Estimates for ideal, clean interfaces

## hexagonal NbN(10-10)/rhombohedral NaN₃(11-20) junction
ML-predicted r2SCAN+rVV10 results
remark: this method failed a lab check: work of separation
work of separation: 0.5 J/m2

## trigonal MgO₂H₂(0001)/orthorhombic CaSc₂O₄(100) junction
ML-predicted r2SCAN+rVV10 results
work of separation: 0.9 J/m2

## trigonal PtTe₂(0001)/hexagonal NiAs(10-10) junction
ML-predicted r2SCAN+rVV10 results
work of separation: 0.6 J/m2

## tetragonal CoPt(101)/cubic PdSb₂(111) junction
ML-predicted r2SCAN+rVV10 results
work of separation: 2.5 J/m2

## orthorhombic IrGe(001)/hexagonal Hf(0001) junction
ML-predicted r2SCAN+rVV10 results
work of separation: 4.4 J/m2

## HfO₂(110) [Pca2₁]/cubic CaO(100) junction
ML-predicted r2SCAN+rVV10 results
work of separation: 1.2 J/m2

## cubic Ta(100)/tetragonal HfGeO₄(001) junction
ML-predicted r2SCAN+rVV10 results
remark: this method failed a lab check: work of separation
work of separation: 2.9 J/m2

## CuAu(101) on ZnTiO3(10−14) (ilmenite structure)
ML-predicted r2SCAN+rVV10 results
remark: this method failed a lab check: a work of adhesion's change between two substrates
work of separation: 1 J/m2

## Pm-3m LaPd3(100) on P63/mmc Co(0001)
ML-predicted r2SCAN+rVV10 results
work of separation: 3.1 J/m2

## hexagonal Ti(0001)/cubic GaSb(111)B junction
ML-predicted r2SCAN+rVV10 results
remark: this method failed a lab check: work of separation
work of separation: 3 J/m2

## Zr(0001) coating on HfO₂(101) (tetragonal zirconia type)
ML-predicted r2SCAN+rVV10 results
remark: this method failed a lab check: a work of adhesion's change between two substrates
work of separation: 2.1 J/m2

## rhombohedral Ba₃Nb₂O₈(0001)/cubic Li₂S(111) junction
ML-predicted r2SCAN+rVV10 results
work of separation: 0.8 J/m2

## I4/mmm NbGa3(101) on Fm-3m Ag(111)
ML-predicted r2SCAN+rVV10 results
work of separation: 2.4 J/m2

## cubic SrTl(100)/tetragonal CuInS₂(110) junction
ML-predicted r2SCAN+rVV10 results
remark: this method failed a lab check: work of separation
work of separation: 1.6 J/m2

## cubic Nb(110)/SnSe(010) [Cmcm] junction
ML-predicted r2SCAN+rVV10 results
remark: this method failed a lab check: work of separation
work of separation: 2.5 J/m2

## P63/mcm Zr5Si3(0001) on P6/mmm NbAu2(11-20)
ML-predicted r2SCAN+rVV10 results
work of separation: 3.6 J/m2

## Fe(110) coating on M′-fergusonite-type YTaO₄(−111)
ML-predicted r2SCAN+rVV10 results
remark: this method failed a lab check: a work of adhesion's change between two substrates
work of separation: 1.4 J/m2

## Pnma Cr3C(010) on I4/mmm Sr2TiO4(110)
ML-predicted r2SCAN+rVV10 results
remark: this method failed a lab check: work of separation
work of separation: 2.3 J/m2

## cubic PaN(100)/tetragonal Nb₄O₅(100) junction
ML-predicted r2SCAN+rVV10 results
work of separation: 3 J/m2

## P63/mmc AuSn(10-10) on P2/c ZnWO4(110)
ML-predicted r2SCAN+rVV10 results
remark: this method failed a lab check: work of separation
work of separation: 0.7 J/m2

## tetragonal Zr₂Ni(211)/cubic NdSb(100) junction
ML-predicted r2SCAN+rVV10 results
work of separation: 2.1 J/m2

## P63/mmc Tm(10-10) on Ibam V6Si5(011)
ML-predicted r2SCAN+rVV10 results
work of separation: 3.2 J/m2

## TiSi₂(021) [Cmcm]/cubic Co₂MnGe(100) junction
ML-predicted r2SCAN+rVV10 results
work of separation: 4.3 J/m2